Estimates, from a fitted model

For each compound: ML-estimated Debye temperature [K]; ML-estimated thermal conductivity [W/(m K)]; ML-estimated volume per atom [Å³]; ML-estimated hardness [gigapascals]
YAs2 = 312 5.3 21.8 5.2
Re3Ge6.9Ga0.1 = 426 13.5 15.47 7.8
La3CN = 271 11.2 22.6 4.04
MnAg2Ga = 217 37.3 16.30 1.73
GeMoIr = 336 6.6 14.72 6.8
P42/mnm Ta2.04Nb18.36Ge3.9Ru5.7 = 387 11.7 16.56 9.9
ZrB2C = 866 41.9 9.55 21.5
P6/mmm BaCo2Ge9 = 316 10.8 18.52 5.3
CoBr = 168 3.02 21.9 1.23
KFe1.87Co0.13As2 = 232 2.72 20.3 3.50
Ti5SiSn2 = 385 5.9 17.78 8.3
Pt5Sn2Tb = 218 10.0 18.19 4.76
Lu6Fe23 = 341 16.8 14.55 5.5
GdTiO4 = 504 2.36 12.09 8.9
Na2SrTa2O7 = 448 2.01 13.15 6.8
Cs0.44Ti0.56B2 = 635 29.2 12.34 21.0
Rb3Gd3Li8GeO12 = 399 1.56 13.11 4.02
Re7Y3 = 245 12.0 18.42 8.7
PNbPt = 318 5.7 14.65 7.9
Cu2ZrO4 = 451 3.79 10.90 7.8
ErIrCd = 206 19.6 20.4 4.46
Nb2SnIn = 246 12.2 19.92 4.41
Zn2Rh = 325 47.8 14.48 3.79
Ni0.34Mn0.51V2Se4 = 259 2.19 19.02 3.67